Neural-network predictions for materials that may not exist.

With ML-r²SCAN+rVV10, we obtain for amorphous Ga0.56Al0.32La0.07Si0.05O1.53 (remark: a learned potential made the glass) an E-modulus of 116 GPa.
With ML-r²SCAN+rVV10, we obtain for amorphous Hf0.65W0.25B0.1O2.2 (remark: a learned potential made the glass) an E-modulus of 90 GPa.